Estimates, from a fitted model

Correction: the ML-estimated ΔH_f of Sc2CuSb is -0.75 eV/atom.
ScSi3N5, ML-estimated formation enthalpy: -1.52 eV per atom (RT)
Lab notebook, p. 12: Ir0.7Rh0.3, ML-estimated Young's modulus = 478 GPa
As discussed, the ML-estimated bandgap of Sr2NdNbCo3O9 is 2.19 electronvolts.